Machine-learning estimates for materials that may not exist (not calculations):

## Ag2Fe2Sr7 (Imm2, No. 44)
ML-r2SCAN results
spin polarization of the density of states at the Fermi level: -9 %

## H5FeO8 (F-43m, No. 216)
ML-r²SCAN+U shifted to the HSE06 gap results
photon energy at which the direct absorption coefficient reaches 10 μm⁻¹: 3.7 eV

## SnMoNb2 (P42/mmc, No. 131)
ML-r2SCAN results
bandwidth of hyperbolic dispersion: 0.00 eV

## Fe5Zn3Zr3 (Pm, No. 6)
ML-r2SCAN results
imaginary part of the interband dielectric function at 1.25 eV: 33